the La2Au5Sn3 (113) surface (#115) was studied in an ML model of the study of adsorption in HSE06 (starting from r²SCAN's structures), where its HSE06 adsorption energy of CO equals -0.64 eV.
Within an ML model of the study of adsorption in HSE06 (starting from r²SCAN's structures), the YHfN2 (10-14) surface (#166) is found to have an adsorption energy E_ads of S at the HSE06 level of -1.45 eV.